formula; functional; remark; interface separation energy [J m⁻²]
Au(001) bonded to Li₃PO₄(110); ML-r²SCAN+rVV10; this method failed a lab check; 0.50
Nb(110) bonded to BaO(001); ML-r²SCAN+rVV10; this method failed a lab check; 1.26
Ti(0001) bonded to TiO2-terminated BaTiO₃(001); ML-r²SCAN+rVV10; this method failed a lab check; 3.54
Li(110) bonded to B-terminated AlB₂(10−14); ML-r²SCAN+rVV10; this method failed a lab check; 2.20
Ag(001) bonded to Al-terminated LiAlO₂(101); ML-r²SCAN+rVV10; this method failed a lab check; 0.97
Al(111) bonded to TiSi(110); ML-r²SCAN+rVV10; this method failed a lab check; 2.17
Sc(0001) bonded to PbO(001); ML-r²SCAN+rVV10; this method failed a lab check; 0.98
Sc(0001) bonded to S-terminated Ti₂SC(0001); ML-r²SCAN+rVV10; this method failed a lab check; 3.73
Rh(001) bonded to TiB(101); ML-r²SCAN+rVV10; this method failed a lab check; 5.30
Ru(0001) bonded to MgGa₂O₄(001); ML-r²SCAN+rVV10; this method failed a lab check; 1.17
Mg(0001) bonded to Sr-terminated SrHfO₃(101); ML-r²SCAN+rVV10; this method failed a lab check; 0.80
In(101) on TaN-ended Ta2N(−12−11) (ε-Fe2N structure); ML-r²SCAN+rVV10; this method failed a lab check; 2.31